Task: estimate the ML-r²SCAN result for Cu with Re in solid solution (500 K).
Answer: GB segregation free energy -0.26 eV